ML estimates for real and hypothetical materials (not first-principles results).

Ba8In3GaSb4As4 [I-42m] was studied in ML-r2SCAN+rVV10, where its shear modulus μ equals 20.8 GPa.
Within ML-r²SCAN, LaTaCo4Si4 [P4/mmm] is found to have a shear modulus μ of 104 GPa.